tetragonal Pd$_{2}$CuAgCo$_{4}$ intermetallic (P4/mmm, no. 123) | ML-r²SCAN | electrical resistivity times electron MFP 9.4 ×10⁻¹⁶ Ω m²
Mn3TcHgO7 (P21) | ML-r²SCAN+U | dE_g/dP -15 meV/GPa
NaCa4In11Au2 (P-1) | ML-r²SCAN | electrical resistivity times electron MFP 23.4 ×10⁻¹⁶ Ω m²
NaPdPaSe3 (Cmcm) | ML-HSE | predicted minimum vertical gap between the valence and conduction bands 1.51 eV